Rough figures, taken from calculations and perturbed at random.

Density functional theory with approximate HSE06 puts the migration barrier (within the (0 0 1) plane) for In<sub>i</sub> diffusion in hexagonal BN (1+ charge state) at about 0.16 eV.
With exchange and correlation described by approximate HSE06, the migration barrier (in all three dimensions) for F<sub>i</sub> diffusion in anatase TiO<sub>2</sub> (1- charge state) is about 0.16 eV.
The approximate r2SCAN data give the migration barrier (in all three dimensions) for As migration by the vacancy mechanism in C (Fd-3m, diamond-cubic, on C's site, paired with a vacancy of C, charge -1) (remark: r2SCAN's barrier changed by -0.77 eV from the smaller supercell to the larger, so it may not be converged in the cell's size) as 8.80 eV.
The approximate HSE06 functional places the migration barrier (within the (0 0 1) plane) for Sb<sub>i</sub> diffusion in wurtzite GaN (3+ charge state) (remark: In r2SCAN another form that isn't compact lies up to 0.1 eV below the one that the barrier counts from) at 1.93 eV.
The migration barrier (within the (0 0 1) plane) that approximate HSE06 assigns to Ag migration by the interstitial mechanism in MoS2 (P63/mmc, bulk 2H, charge +1) is about 0.48 eV.
The approximate r2SCAN migration barrier (in all three dimensions) for Ru migration by the interstitial mechanism in ZnO (P63mc, wurtzite, charge +3, unpaired electrons: 1) (remark: The search reached its limit of time before it had tried every likely hop, so a lower path is likelier than usual) is about 1.18 eV.
The migration barrier (in all three dimensions) for N<sub>i</sub> diffusion in tetragonal TiSrO<sub>3</sub> (1- charge state), according to approximate HSE06, is 1.28 eV.
The migration barrier (in all three dimensions) for Br<sub>i</sub> diffusion in zinc-blende BN (1- charge state), according to approximate HSE06, is about 4.31 eV.
Approximate HSE06 migration barrier (in all three dimensions) for Ar<sub>i</sub> diffusion in zinc-blende BAs (neutral charge state): 1.58 eV.
The approximate HSE06 number for the migration barrier (along [0 1 0]) of vacancy-mediated Ga diffusion on the Zr sublattice in monoclinic ZrO<sub>2</sub> (5- charge state) (remark: The guest and the vacancy have formal charges of one sign, so they may repel, and be kept together only by the definition) is 2.49 eV.
At the approximate HSE06 level, the migration barrier (in all three dimensions) for vacancy-mediated S diffusion on the As sublattice in zinc-blende GaAs (2+ charge state) (remark: The guest and the vacancy have formal charges of one sign, so they may repel, and be kept together only by the definition) is about 2.09 eV.
We report the approximate r2SCAN migration barrier (in all three dimensions) for H<sub>i</sub> diffusion in tetragonal ZrO<sub>2</sub> (1+ charge state) as about 0.1 eV.
Approximate r2SCAN | F migration by the interstitial mechanism in BN (F-43m, zinc-blende, charge +1) (remark: r2SCAN's barrier changed by +0.38 eV from the smaller supercell to the larger, so it may not be converged in the cell's size) | migration barrier (in all three dimensions) | about 1.4 eV
Applied to Mg<sub>i</sub> diffusion in rhombohedral YOF (2+ charge state) (remark: The lowest form's or the saddle's largest moves, in the smaller cell and then in HSE06, add up to over 0.8 Å, so HSE06's value is less sure), approximate r2SCAN gives the migration barrier (in all three dimensions) as 3.34 eV.
If you need the migration barrier (within the (0 0 1) plane) for F migration by the vacancy mechanism in La2O3 (P-3m1, hexagonal, on O's site, paired with a vacancy of O, charge +1) (remark: At the highest saddle the closed shell isn't the lowest electronic state; In r2SCAN a state with 2 unpaired electrons is lower at the lowest form or the saddle, and no path was calculated in it), approximate HSE06 gives about 2.1 eV.
Density functional theory with approximate HSE06 puts the migration barrier (in all three dimensions) for As migration by the interstitial mechanism in Y2O3 (Ia-3, bixbyite, charge -1) at about 1.0 eV.
At the approximate r2SCAN level, the migration barrier (in all three dimensions) for N<sub>i</sub> diffusion in zinc-blende ZnSe (neutral charge state, unpaired electrons: 1) is about 1.44 eV.
The approximate r2SCAN functional places the migration barrier (in all three dimensions) for vacancy-mediated Be diffusion on the Sc sublattice in bixbyite Sc<sub>2</sub>O<sub>3</sub> (4- charge state) (remark: The guest and the vacancy have formal charges of one sign, so they may repel, and be kept together only by the definition) at about 2.33 eV.
